Values estimated by a neural network for real and hypothetical materials (not first-principles results):

[ML-r²SCAN+rVV10] antimony in R-3m, no. 166, dilute Y impurity: heat of solution ΔH_sol from the pure element = -1.10 eV